Rough figures, taken from calculations and perturbed at random.

With the approximate r2SCAN with HSE06 band edges functional, the n-type SBH for the Ti3Pt/Ge(111) contact (remark: this method failed its lab check) works out to 0.09 eV.
We report the approximate DFT (r2SCAN) (−/2−) double acceptor level above the valence band for the complex formed by substitutional Sn on the Si site and a Si-site vacancy (SnSi–VSi) in quartz (SiO2) (No. 154) (remark: Sn_Si–v_Si(-1) can rearrange into a lower defect; Sn_Si–v_Si(-2) can rearrange into a lower defect; Sn_Si–v_Si(-2) may not be converged; Sn_Si–v_Si can rearrange into a lower defect) as 3.46 eV.
For C on O's site in monoclinic ZrO2 (P21/c) (remark: C_O(+6) may not be converged; the host may rearrange around C_O(+4)), approximate DFT (r2SCAN) gives the (6+/4+) transition level above the valence band as about 1.8 eV.
Next is Pca21 Bi2MoO6(110) on I4/mcm KN3(112), where approximate r2SCAN+rVV10 with HSE06 band edges puts the CBO (film − the substrate) at -4.09 eV.
System: B on Si's site next to Ge on Si's site in 4H-SiC (P63mc); functional: approximate hybrid DFT (HSE06); association energy for Fermi level in the middle of the gap (energy cost of separating the pair): about 0.0 eV.
Approximate DFT (r2SCAN) puts the metastable (0/−) acceptor level above the valence band for a vacancy of O next to a vacancy of Si in ZrSiO4 (I41/amd) (remark: v_O–v_Si can rearrange into a lower defect) at about 1.70 eV.
We consider Fe incorporated on Ga or In sites at the In0.25Ga0.75As/GaAs(001) heterojunction interface (1.56×10¹⁴ per cm²), for which the approximate DFT (r2SCAN) change in band lineup (In0.25Ga0.75As minus GaAs) is about 0.03 eV.
For the association energy for neutral defects (energy cost of separating the pair) for Al on Si's site next to interstitial Co in diamond cubic Si (Fd-3m), the approximate hybrid DFT (HSE06) value is 1.65 eV.
Applied to F on O's site next to W on In's site in InGaZnO4 (P2/m, an ordered alloy) (remark: F_O–W_In(+4) may not be converged), approximate PBE0 gives the (4+/3+) transition level above the valence band as 1.30 eV.
With the approximate r2SCAN+rVV10 with HSE06 band edges functional, the n-type SBH for Ni3Sn4(001)/GaAs(100) (remark: this method failed a lab check: a barrier's change between two metals on one substrate) works out to 1.2 eV.
We consider Mn on Ga's site next to Si on Ga's site in wurtzite GaN (P63mc), for which the approximate hybrid DFT (HSE06) association energy for neutral defects (energy cost of separating the pair) is 2.07 eV.
The predicted ΔEm ([0 0 1] direction) for Ta migration by the interstitial mechanism in HfZrO4 (Pc, ordered ferroelectric, charge +2, unpaired electrons: 1), using approximate hybrid DFT (HSE06), is about 2.6 eV.
With exchange and correlation described by approximate hybrid DFT (HSE06), the substitutional impurity energy in the second atomic plane of silicon, referenced to the principal interface site for Pb in place of Ge or Si at the interface of Si0.75Ge0.25 on Si(001) (1.69×10¹⁴ per cm²) (remark: the alloy is an ordered stand-in) is about -0.01 eV.
We report the approximate DFT (r2SCAN) rigid work of separation for crystalline Hf3Nb on amorphous Al2O3 with 7 O/nm² between them (remark: a learned potential made the glass) as 2.1 J/m^2.
